Machine-learning estimates, not calculations

formula	symmetry	case	functional	result
monoclinic HfO2	P21/c	nearest-neighbour pair of a single F atom replacing O and a single La atom replacing Hf	surrogate HSE06	binding energy of the 0 complex 0.56 eV
α-Al2O3	R-3c	B_Al-Hf_Al complex	ML-HSE06	binding energy (positive if they attract) (B_Al(-2) + Hf_Al(-1) → B_Al–Hf_Al(-3)) 2 eV